Rough figures, taken from calculations and perturbed at random.

In this work, the band offset shift (Si<sub>0.75</sub>Ge<sub>0.25</sub> − Si) for Pb replacing Ge or Si at the interface between Si<sub>0.75</sub>Ge<sub>0.25</sub> and the Si(001) substrate (1.69×10¹⁴ cm⁻²) (remark: the alloy is an ordered stand-in) at the approximate HSE06 level is about 0.0 eV.
Approximate r2SCAN | the In impurity in HCP Co at T = 600 K | minimum segregation energy | about -0.60 eV
The valence band offset ΔE<sub>v</sub> (positive if lower in the second layer) obtained with approximate dielectric-dependent hybrid+SOC for the CaSnO<sub>3</sub>/KNb<sub>x</sub>Sb<sub>1−x</sub>O<sub>3</sub> (x = 0.5) heterojunction grown on KSbO<sub>3</sub>(001) is about -0.26 eV.
The predicted free energy of grain boundary segregation for Tl in Ag at 900 K, using approximate r2SCAN, is about -0.04 eV.
For interstitial lanthanum diffusion in rhombohedral TaLiO<sub>3</sub> (3+ charge state), the upper bound for the barrier height of long-range 3-D migration expected from approximate r2SCAN is about 4.74 eV.
The approximate r2SCAN with HSE06 band edges result for the n-type Schottky barrier of a TiCr<sub>2</sub> contact to AlGaN<sub>2</sub>(000-1) (remark: this method failed its lab check) is 1.3 eV.
Note on P for Si in plane 2 (site 2, with 4 Si as neighbours) at a contact of amorphous Co0.50Si0.50 on Si, sample 2: segregation energy with respect to a bulk site with approximate HSE06+SOC is about -1.3 eV.
The approximate HSE06 functional places the energy of partitioning from GaN into Al<sub>0.25</sub>Ga<sub>0.75</sub>N for Al<sub>0.25</sub>Ga<sub>0.75</sub>N on (0001) GaN with C substitution for N at the interface (2.85×10¹⁴ cm⁻²) at about 0.4 eV.
In the case of interstitial tungsten diffusion in zircon-type ZrSiO<sub>4</sub> (6+ charge state), the migration barrier E<sub>m</sub> in the [0 0 1] direction from approximate HSE06 is about 1.1 eV.
Note on Be_Al or Be_Ga at the Al<sub>0.25</sub>Ga<sub>0.75</sub>N/GaN(0001) interface (2.85×10¹⁴ cm⁻²): bulk-to-interface segregation energy ΔE<sub>seg</sub> (GaN bulk reference) with approximate HSE06 is 0.00 eV.
